Formula  Space group  System  Method  E_surf [J/m²]
La₂CdIn₅(100)  P4/mmm, no. 123  -  ML-DFT-r2SCAN  0.83
ZrVZn(112)  Imma, no. 74  -  ML-DFT-r2SCAN  1.93
ZnAlAsS(010)  Pmn2₁, no. 31  -  ML-DFT-r2SCAN  0.43
LaSc5O8  C2  (100) surface  ML-DFT-r2SCAN  1.11
Pd2Li  Pnma  (201) surface  ML-DFT-r2SCAN  1.33
Y2CGe  P63/mmc  (10-12) surface  ML-r²SCAN+rVV10  1.26
AgVIr₂(111)  Cmcm, no. 63  -  ML-DFT-r2SCAN  2.05
Sr2SbO2Te2  C2/m  (021) surface  ML-r²SCAN+rVV10  0.50
Na₂SrSn₄(110)  C2/c, no. 15  -  ML-r²SCAN+D4  0.46
YAuIn(100)  F4̄3m, no. 216  -  ML-DFT-r2SCAN  1.10
Cr₆Pt₅(021)  P1, no. 1  -  ML-DFT-r2SCAN  2.00
KBF₄(010)  Pnma, no. 62  -  ML-DFT-r2SCAN  0.21
CrFe₂(100)  Cmcm, no. 63  -  ML-DFT-r2SCAN  2.42
La₆Ta₂C₇(001)  C2/m, no. 12  -  ML-DFT-r2SCAN  0.77
BAs(112̄0)  P6₃mc, no. 186  -  ML-DFT-r2SCAN  1.36
LaYCrN₄(012)  P2₁/m, no. 11  -  ML-DFT-r2SCAN  0.92
Zn3Sb2  P-421m  (001) surface  ML-r²SCAN+rVV10  0.50
K₂MgBeP₂(130)  Ibam, no. 72  -  ML-DFT-r2SCAN  0.41
CdI2  Ibam  (130) surface  ML-r²SCAN+rVV10  0.15
SrIn₃Ga(001)  I4mm, no. 107  -  ML-DFT-r2SCAN  0.66
CaAl₄(112)  I4/mmm, no. 139  -  ML-r²SCAN+rVV10  0.85
Ta₂FeIr₃(112̄0)  P6₃/mmc, no. 194  -  ML-DFT-r2SCAN  2.71
LiFe₃C(210)  Pm3̄m, no. 221  -  ML-DFT-r2SCAN  1.89
BaPtBi(100)  F4̄3m, no. 216  -  ML-r²SCAN+rVV10  0.57